Estimated by a model fitted to DFT

Calculations on a film of hexagonal Co (10-11) on tetragonal Ba2TiSi2O8 (100) with ML-estimated r²SCAN+rVV10 (remark: this method failed a lab check: work of separation) yield a work of separation of 0.84 J/m².